Formula & Symmetry & System & Functional & Remark & Result \\
\hline
(10$\bar{1}$0)-oriented trigonal YTiGe surface & P31m & - & ML-DFT (r2SCAN) & - & work function 3.0 eV \\
a-Al$_{2}$O$_{3}$-Ta$_{2}$O$_{5}$-ZrO$_{2}$ (molar ratio 56.2:22.3:21.4) & - & - & ML-r2SCAN with HSE06's shift & a learned potential made the glass; this method failed a lab check & predicted Tauc gap 5.0 eV \\
orthorhombic SrBiO$_{2}$Br & Cmcm & - & ML-DFT (r2SCAN) & - & bulk modulus 45 GPa \\
amorphous C77La15Ti8 & - & - & ML-DFT (r2SCAN) & a learned potential made the glass & formation energy -0.2 eV/atom \\
Rb2Ge4H3F21 & P-1 & - & ML-hybrid DFT (HSE06) & - & predicted band gap 8.4 eV \\
a-ZnO-P$_{2}$O$_{5}$ (molar ratio 78:22) & - & - & ML-r2SCAN with HSE06's shift & a learned potential made the glass; this method failed a lab check & predicted Tauc gap 4.3 eV \\
Cs2RbInF6 & Fm-3m & Sc on Cs's site & ML-hybrid DFT (HSE06) & further charges may be stable & transition level above valence band (0/-1) 6.9 eV \\
cubic Na$_{3}$NbS$_{4}$ & P$\bar{4}$3m & - & ML-r2SCAN+rVV10 & - & mean electron effective mass 2.5 electron masses \\